At the ML-r²SCAN+U level, Ba3Mn2V4O14F2 (space group C2/m) shows a largest spin moment within a sphere of 4.25 μB.